Wherever a method is named below, the value is a machine-learned estimate of what it would give, not a calculation or measurement. Some random noise has been added.

Within ML-predicted r2SCAN+rVV10, the impurity-modified work of separation for rock salt-type MgO (110) coated with Pb (111), with 0.86 ML of nitrogen at the boundary (remark: this method failed a lab check: a work of adhesion's change between two substrates) comes to 0.2 J/m^2.
This section concerns an interstitial niobium atom in the interfacial region of Ti₃Rh₅ (relaxed from COD 1523696)/Si (110) (remark: an idealized interface), whose interfacial dopant segregation energy in ML-predicted DFT (r2SCAN) is -2.22 eV.
For an extra sodium atom between lattice sites located at the SiGe₃ (001)/Y₀.₉Hf₀.₁O₁.₅₅ boundary (remark: an idealized interface; a learned potential made the glass), we find the ML-predicted DFT (r2SCAN) best-site segregation energy (interface minus semiconductor interior) to be about -3.13 eV.
For the binding energy E<sub>b</sub> (neutral defects, positive = bound) for the complex formed by a P-for-Zn substitution and a Se-for-Te substitution in ZnTe, the ML-predicted hybrid DFT (HSE06) value is 0.36 eV.
For the fluorine interstitial at the junction of YGe and Si (110) (remark: an idealized interface), we find the ML-predicted DFT (r2SCAN) interfacial segregation energy to be -2.7 eV.
Note on a film of W (110) on B-type pentoxide-type Nb₂O₅ (110) with chlorine impurities at 8.2e14 cm⁻² at the interface (remark: not checked against measurements): work of separation (relaxed, with the impurity staying on whichever surface gives the lower energy) with ML-predicted DFT (r2SCAN) is 0.14 J/m^2.
Evaluating the interface segregation energy for germanium on the Si sublattice at the Si (111) face beneath a layer of TiCu₂Al (remark: an idealized interface) with ML-predicted DFT (r2SCAN) gives 0.03 eV.
